1. DyTiO₃I in P6₃: ML-r2SCAN shifted to the HSE06 gap refractive index at 589 nm 2.34
2. Ca₂Pt₂Sb in C2/c: ML-r²SCAN elastic constant (C13) 61 GPa
3. Ho3TaO7 in C2221, at 300 K: ML-r²SCAN median lifetime (heat carriers) 8.0 ps
4. BiAl₂S₄ in P4/nnc, H interstitial defect (Hᵢ), in the growth limit that most favours this defect: ML-r2SCAN with HSE06 band edges (remark: further charges may be stable) formation energy with Fermi level at valence band top (charge +1) -0.14 eV
5. InSbO₃ (201̄) surface in C2, from the bulk band edges: ML-HSE06 electron affinity 3.08 eV
6. film of Ga (010) on Mo-terminated Mo₃Si (001): ML-r2SCAN+rVV10 spacing 1.56 Å
7. GeW in Imma: ML-r²SCAN zero point energy 32.3 meV/atom
8. Al₀.₃₁₂₅Ga₀.₆₈₇₅As₀.₁₂₅P₀.₈₇₅/AlP interface grown on Al₀.₅₆₂₅Ga₀.₄₃₇₅As(110): ML-HSE06+SOC predicted first layer's gap 1.84 eV
9. Cu₂C₃N₃H₅I₂ in P1̄, 300 K: ML-r²SCAN median speed (heat carriers) 1.61 km/s
10. Ba₂GeSe₅ in Cm: ML-r2SCAN+rVV10 shifted to the HSE06 gap efficiency of an ideal solar cell 0.5 μm thick by direct absorption 22.0 %
11. Li₄BaN₂ in I4₁/amd: ML-r²SCAN electron mass (in the ab plane) 0.35 m_e
12. Ba2SrAs4 in Fdd2, U on As's site: ML-HSE06 (remark: further charges may be stable) transition level below conduction band (+1/0) 0.50 eV
13. FeCo₂Pt₂ in P4/m: ML-r²SCAN bulk over shear modulus 2.56
14. Ba4ThMo2O12 in R-3m: ML-r²SCAN density 6.63 g/cm³
15. Pb₁₅MnO₁₇ in Pmm2: ML-r2SCAN+rVV10 and r2SCAN largest longitudinal g 45 mV m/N
16. rhodium sulfate in R3̄: ML-r²SCAN mean phonon frequency 523 cm-1